Surrogate-model predictions

Hf2Ge (112) on Cu3Sn (100) / ML-predicted r²SCAN+rVV10 / work of separation: 2.9 J/m^2
Cmcm NiB(010) on Pm-3m ThTe(110) / ML-predicted r²SCAN+rVV10 / work of separation: 2.3 J/m^2
hexagonal cobalt (10-10) on SrHg (110) / ML-predicted r²SCAN+rVV10 / work of separation: 2.5 J/m^2
Im-3m Nb(100) on C2/m CoGe(100) / ML-predicted r²SCAN+rVV10 / work of separation: 3.9 J/m^2
thulium (10-10) on barium hydride iodide (001) / ML-predicted r²SCAN+rVV10 (remark: this method failed a lab check: work of separation) / work of separation: 0.6 J/m^2
barium stannate (100) on zinc oxide (10-10) / ML-predicted r²SCAN+rVV10 / work of separation: 1.5 J/m^2
barium (110)/Ta-terminated tantalum nitride (0001) (tungsten carbide structure) / ML-predicted r²SCAN+rVV10 (remark: this method has passed no lab check, and failed one on pairs that react) / work of separation: 2.2 J/m^2
molybdenum phosphide (10-10) on LiTl (100) / ML-predicted r²SCAN+rVV10 / work of separation: 2 J/m^2
Ta4AlC3 (0001) on hexagonal cadmium selenide (0001)A / ML-predicted r²SCAN+rVV10 (remark: this method failed a lab check: work of separation) / work of separation: 2.7 J/m^2
Pt3Sn(111) on HfSi2(101) (C49 structure) / ML-predicted r²SCAN+rVV10 (remark: this method has passed no lab check, and failed one on pairs that react) / work of separation: 3.3 J/m^2
Pm-3m HoRh(110) on Fddd Sc2Te3(001) / ML-predicted r²SCAN+rVV10 (remark: this method failed a lab check: work of separation) / work of separation: 1.5 J/m^2
Pnnm Zr2Se(100) on Pnma Na2S5(011) / ML-predicted r²SCAN+rVV10 (remark: this method failed a lab check: work of separation) / work of separation: 2 J/m^2